(1 1 0) Ag2CdGeTe3S surface [Cm] by ML-r2SCAN+rVV10 → E_surf 0.4 J m-2
Co(10-10) contact to 1L MoS2 by ML-r2SCAN+rVV10 → unrelaxed W_sep 1.4 J m-2
Fe2RuB [Pnma], (011) surface by ML-r2SCAN → electron work function 4.3 eV
Li2SrTiO4 [P3121], (0001) surface by ML-r2SCAN+rVV10 → VBM depth below vacuum 5.0 eV
amorphous Ge34As25Te34Se7 by an ML model of a learned potential → density ρ 5.1 g/cc
LaxY1−xScO3 (x = 0.5)/KxNa1−xTaO3 (x = 0.5) heterostructure (substrate: KTa0.25Nb0.75O3(001)) by an ML model of a dielectric-dependent hybrid + spin-orbit coupling (remark: this method failed a lab check) → conduction band step from La0.5Y0.5ScO3 to K0.5Na0.5TaO3 -2.5 eV
β-(AlxGa1−x)2O3 (x = 0.75)/β-Al0.25In0.5Ga1.25O3 heterostructure (substrate: β-Al0.5In0.25Ga1.25O3(010)) by an ML model of a dielectric-dependent hybrid + spin-orbit coupling (remark: this method failed a lab check) → conduction band step from β-Al1.5Ga0.5O3 to β-Al0.25In0.5Ga1.25O3 -1.7 eV
SrTb2O4 [P21/m] by ML-r2SCAN → G 53 GPa
Ti3AlN(110) [Pm-3m]/C(111) [Fd-3m] interface by ML-r2SCAN+rVV10 with HSE06 band edges (remark: this method failed a lab check) → n-type SBH 4.1 eV
Ca3La6Sc4Cd2Se20 [R-3m] by ML-r2SCAN+rVV10 (remark: without LO-TO splitting) → ω_max(Γ) 283 cm⁻¹
(11-20) CdAl4As4Se surface [R3m], from the bulk band edges by ML-r2SCAN → VBM depth below vacuum 5.6 eV
amorphous 65.8SiO2–19.5B2O3–14.8P2O5 (mol%) by ML-r2SCAN+rVV10 (remark: a learned potential made the glass) → density ρ 2.2 g/cc
Nb(110) [Im-3m]/SrZn2P2(0001) [P-3m1] interface, fit 2 by ML-r2SCAN+rVV10 with HSE06 band edges (remark: this method failed a lab check) → n-type SBH 0.5 eV
Ca3La2MgIr [Pnma] by ML-r2SCAN → E_f -0.3 eV atom⁻¹
Y2Mn2V3Hg9O17 [Cmcm], neutral missing O atom (Va_O), O-rich growth conditions by ML-r2SCAN → formation energy 3.2 eV
La2Hf2O7 (lanthanum hafnate) [Fd-3m], (2 1 1)-oriented surface by ML-r2SCAN → VBM depth below vacuum 4.9 eV